Output of a DFT surrogate for real and hypothetical materials:

Calculations on the (22-1) surface of Zr6Mn2In5Pt4 (space group C2) with ML-r2SCAN+rVV10 yield a specific surface energy of 1.88 J m⁻².
With ML-r2SCAN meta-GGA, we obtain for the AlGaN$_{2}$(000$\bar{1}$)–AuCu interface an energy per unit interface area of 1.85 J m⁻².
Calculations on the AlAs(001)–PdH interface with ML-r2SCAN with HSE06 band edges (remark: this method failed a lab check) yield an n-type SBH of 0.92 eV.
With ML-r2SCAN meta-GGA, we obtain for orthorhombic CaAgGe$_{2}$ (space group No. 62) a free-carrier plasma frequency of 3.28 eV.